Values estimated by a neural network (not first-principles results).

[ML-r2SCAN+rVV10 shifted to the HSE06 gap] Br1 F1 Ge13 H9 Nb1 O1 (space group Cc): refractive index at a wavelength of 589 nm = 3.4
[ML-r2SCAN+U shifted to the HSE06 gap] manganese niobate (space group C2/m): refractive index at a wavelength of 589 nm = 2.2
[ML-r2SCAN shifted to the HSE06 gap] Mg4 O1 P2 (space group I4/mmm): refractive index at a wavelength of 589 nm = 2.9
[ML-r2SCAN shifted to the HSE06 gap with spin–orbit coupling] defect chalcopyrite HgAl₂Te₄: refractive index at a wavelength of 589 nm = 3.4
[ML-r2SCAN+rVV10 shifted to the HSE06 gap] SrAgTeBr (space group R-3m): refractive index at a wavelength of 589 nm = 2.5
[ML-r2SCAN shifted to the HSE06 gap] Cd5At2O12 (space group P1): refractive index at a wavelength of 589 nm = 2.5
[ML-r2SCAN shifted to the HSE06 gap] Rb3Ta(O2)4 (space group P-4m2): refractive index at a wavelength of 589 nm = 1.7
[ML-r2SCAN+rVV10 shifted to the HSE06 gap] As2 Se7 Zr1 (space group P-4): refractive index at a wavelength of 589 nm = 3.5
[ML-r2SCAN shifted to the HSE06 gap] Be1 F30 Mg4 Si5 (space group R-3): refractive index at a wavelength of 589 nm = 1.4
[ML-r2SCAN+rVV10 shifted to the HSE06 gap] ZnOsCl6 (space group C2/m): refractive index at a wavelength of 589 nm = 2.3
[ML-r2SCAN+U shifted to the HSE06 gap] Sc6MoSO12 (space group R-3): refractive index at a wavelength of 589 nm = 2.3
[ML-r2SCAN shifted to the HSE06 gap] CsKSr3Y2As4O15 (space group Cm): refractive index at a wavelength of 589 nm = 1.8
[ML-r2SCAN+U shifted to the HSE06 gap] O18 Pd4 Sr3 V2 Zn3 (space group P-1): refractive index at a wavelength of 589 nm = 2.7
[ML-r2SCAN shifted to the HSE06 gap] Cr2 K1 O8 Pr1 (space group P-1): refractive index at a wavelength of 589 nm = 2.1
[ML-r2SCAN shifted to the HSE06 gap] F8 Ta1 Tl3 (space group P6₃mc): refractive index at a wavelength of 589 nm = 1.8
[ML-r2SCAN shifted to the HSE06 gap] I1 O6 Sr1 Y1 (space group P-31c): refractive index at a wavelength of 589 nm = 1.8
[ML-r2SCAN+rVV10 shifted to the HSE06 gap] Po1 Te1 (space group P1): refractive index at a wavelength of 589 nm = 5.0
[ML-r2SCAN+U+rVV10 shifted to the HSE06 gap] Cs3NaMnCl6 (space group R-3c): refractive index at a wavelength of 589 nm = 1.7
[ML-r2SCAN shifted to the HSE06 gap] ThIrPb2F12 (space group C2/c): refractive index at a wavelength of 589 nm = 1.7
[ML-r2SCAN+rVV10 shifted to the HSE06 gap] As6 H6 O19 Pb7 S6 (space group P-1): refractive index at a wavelength of 589 nm = 2.2
[ML-r2SCAN shifted to the HSE06 gap] Cd1 Cl4 Sr1 (space group P2₁/c): refractive index at a wavelength of 589 nm = 1.8
[ML-r2SCAN shifted to the HSE06 gap] Ac2 H1 O2 P1 (space group Pbcm): refractive index at a wavelength of 589 nm = 2.7
[ML-r2SCAN+rVV10 shifted to the HSE06 gap] Br8 Pb3 Sr1 (space group R-3m): refractive index at a wavelength of 589 nm = 2.2
[ML-r2SCAN shifted to the HSE06 gap] Mg3P2Se4S4 (space group P21): refractive index at a wavelength of 589 nm = 2.4